# Machine-learning estimates for possibly hypothetical materials

[ML-r²SCAN] Au4 In1 Mg3 (space group P4/mmm): formation energy = -0.49 eV/atom
[ML-r2SCAN+rVV10] Pb1 S4 Sr3 (space group I4/mmm): formation energy = -2.06 eV/atom
[ML-r²SCAN] Se8 Zr5 (space group P-3m1): formation energy = -1.56 eV/atom
[ML-r²SCAN] Ca4 Ge1 In1 Pd6 (space group F-43m): formation energy = -0.71 eV/atom
[ML-r2SCAN+rVV10] Cr3 Eu2 Fe3 O12 (space group Cmmm): formation energy = -2.40 eV/atom
[ML-r²SCAN] La2Pd4Sb3Al (space group P3m1): formation energy = -0.98 eV/atom
[ML-r²SCAN] Ca4Zn11Ni3Ag33Rh (space group C2/m): formation energy = -0.09 eV/atom
[ML-PBEsol] Ge1 N1 Sr3 (space group Pm-3m): formation energy = -0.59 eV/atom
[ML-r2SCAN+U] Bi1 Cl6 Mn1 Na1 (space group P-31c): formation energy = -1.53 eV/atom
[ML-r²SCAN] As3 Cd1 Cs1 O9 (space group P1): formation energy = -1.46 eV/atom
[ML-r2SCAN+D4] Al1 Br1 Sc2 Se4 (space group C2/m): formation energy = -1.65 eV/atom
[ML-r2SCAN+rVV10] ordered Sb2Te1.5Se1.5 (space group Cm): formation energy = -0.21 eV/atom
[ML-r2SCAN+rVV10] Mo4Te3Se5 (space group Pm): formation energy = -0.55 eV/atom
[ML-r2SCAN+rVV10] As4 Cs1 I1 O15 Te3 (space group Imm2): formation energy = -1.23 eV/atom
[ML-HSE06] Bi1 Ca1 Fe1 O6 Sn1 (space group Pc): formation energy = -1.84 eV/atom
[ML-r²SCAN] CdSiF6 (space group R-3): formation energy = -3.11 eV/atom